ML estimates for known or invented materials

Calculations on Sc11Pd4 in I4/m with ML-DFT-r2SCAN yield a shear modulus G of 25.2 GPa.